Surrogate-model predictions

According to estimated HSE06, S migration by the vacancy mechanism in SnO2 (space group P42/mnm) (rutile, on O's site, paired with a vacancy of O, charge 0) has a diffusion barrier of 3.27 eV.

According to ML-estimated HSE06, the Sr_B-V_N complex in cubic BN (remark: shallow levels aren't counted) has a ε(+1/0) − E_V of 1.8 eV.

According to ML-estimated r2SCAN, the -2 state of the Ba_C-V_C pair in SiC (3C) has a migration barrier of 5.04 eV.

According to ML-predicted HSE06, In on the Ga sublattice as a nearest neighbour of F at a site normally held by P in zinc-blende GaP (remark: shallow levels aren't counted) has a position of the 0/-2 level above the VBM of 1.93 eV.

According to ML-HSE06, the nearest-neighbour configuration of one Ti atom in place of a host Sn atom and In substituting for Sn in litharge-type SnO has a binding energy of the neutral pair of 0.07 eV.

According to estimated HSE06, an extra Mn atom between lattice sites with Zr at a site normally held by Al as its nearest neighbour in wurtzite AlN has a pair binding energy (Zr_Al(0) + Mn_i(0) → Zr_Al–Mn_i(0)) of 1.02 eV.

According to ML-estimated r2SCAN, the P interstitial in the +3 charge state in Al2O3 (corundum) has a migration barrier of 2.78 eV.

According to estimated r2SCAN, vacancy-mediated C diffusion in InP (space group F-43m) (zinc-blende, on P's site, paired with a vacancy of P, charge +2) has a long-range migration barrier of 2.17 eV.

According to ML-estimated HSE06, a complex of calcium at a tungsten site and a W_i interstitial in bulk 2H-WS2 has a binding energy (positive if they attract) (Ca_W(-2) + W_i(+2) → Ca_W–W_i(0)) of 2.52 eV.

According to ML-HSE06, a vacancy left by a missing O atom next to the Mo-on-Zr substitution in monoclinic ZrO2 has a binding energy when E_F lies at the conduction band's bottom of 1.23 eV.

At the ML-predicted HSE06 level, a Be_i interstitial beside As at a Zn site in zinc-blende ZnSe (space group F-43m) shows a binding energy (positive if they attract) (between neutral defects) of 1.7 eV.

According to ML-HSE06, a single Ga atom replacing O in the first coordination shell of P substituting for O in wurtzite ZnO (space group P63mc) has a binding energy (positive if they attract) (Ga_O(+1) + P_O(0) → Ga_O–P_O(+1)) of 1.58 eV.

According to estimated HSE06, the nearest-neighbour configuration of a single Na atom replacing Si and interstitial Mn in HfSiO4 (space group I41/amd) has a stabilization energy of the pair in Na_Si(-1) + Mn_i(+3) → Na_Si–Mn_i(+2) of 3.39 eV.

At the ML-estimated HSE06 level, Sc replacing an Al atom beside Be at an Al site in rhombohedral LaAlO3 shows a pair binding energy for a Fermi level at the conduction band's bottom of 0.11 eV.

At the estimated HSE06 level, the nearest-neighbour configuration of the N-on-O substitution and the P_O substitutional defect in Hf0.5Zr0.5O2 in hafnia's polar orthorhombic form, with Hf and Zr in alternate (001) planes shows an association energy for N_O(-1) + P_O(+3) → N_O–P_O(+2) of 2.21 eV.

At the ML-predicted r2SCAN level, interstitial Se carrying total charge +2 in hexagonal La2O3 shows an energy barrier for diffusion (excluding formation) of 1.28 eV.